These notes report only estimates from a machine-learned model of what the named methods would give, not calculations or measurements. Some random noise has been added.

With the surrogate HSE06 functional, the trapping energy (energy released when the neutral cluster binds one more neutral interstitial) for the defect in germanium made by adding interstitial Al to a vacancy with one Bi on neighbouring lattice sites works out to 4.2 eV.
Property: binding energy (positive if they attract) (between neutral defects); system: a Na–In defect pair (Na_Si–In_Si) in zinc-blende Si₀.₅Ge₀.₅ (F4̄3m, an ordered alloy); surrogate HSE06 value: 0.5 eV.
For a system consisting of Br on O's site next to interstitial Mn in α-Al2O3 (R-3c), the surrogate HSE06 binding energy for neutral pair from neutral constituents (isolated defects minus complex) is -1.0 eV.
For a system consisting of a vacancy of Ti next to Mo on Sr's site in tetragonal SrTiO3 (I4/mcm), the surrogate HSE06 binding energy (positive if they attract) (between neutral defects) is 5.75 eV.
The value we adopt for the surrogate HSE06 pairing energy (neutral pair from neutral constituents, positive means attraction) of the (Liᵢ + Oᵢ) complex in rutile GeO₂ is 2.0 eV.
Modelling the Y$_{3}$Si$_{5}$/SiGe (110) interface with the O_i defect (remark: an idealized interface) with surrogate r²SCAN, one finds that the segregation energy (final minus initial energy as the dopant leaves the semiconductor interior for the best interface site) is -1.33 eV.
The work of separation (relaxed separated slabs minus the joined interface, per unit area, with the impurity on its preferred side) for gold (001) in contact with V-terminated vanadium diboride (0001) (aluminium diboride structure) across an interface containing 2.2 atoms/nm² of C (remark: this method has passed no lab check, and failed one on pairs that react), according to surrogate r2SCAN+rVV10, is 3.4 J m-2.
Estimated interfacial dopant segregation energy for the Pd interstitial at an interface site in the Rh$_{2}$Si (Co2Si type)/silicon (110) stack (remark: an idealized interface) (surrogate r²SCAN): -1.6 eV.
The surrogate HSE06 binding energy Eb for neutral defects (energy released on pairing) for Ag on Si's site next to Ca on Si's site in zinc-blende SiGe (F-43m, an ordered alloy) is about 0.8 eV.
Within surrogate r2SCAN+rVV10, the relaxed work of separation (impurity left on the energetically preferred surface) for an overlayer of thallium (0001) on lithium tantalate (10$\bar{1}$0) (lithium niobate structure) with 12.1 atoms of F per square nanometre at the buried interface (remark: this method failed a lab check: a work of adhesion's change between two substrates) comes to 0.7 J m-2.
Property: association energy (neutral defects, positive if bound); system: the vacancy–Ni complex (VO–NiSi) in sinoite (Si₂N₂O); surrogate HSE06 value: about 3.5 eV.
With exchange and correlation described by surrogate HSE06, the binding energy (positive if they attract) (between neutral defects) for P on S's site next to Zn on W's site in 2H-WS2 (P63/mmc) is about 0.7 eV.
We consider one Nb atom in an interstitial position at the Y$_{3}$Si$_{5}$ (AlB2 type with ordered vacancies)/germanium (100) interface (remark: an idealized interface), for which the surrogate r²SCAN bulk-to-interface segregation energy is -2.1 eV.
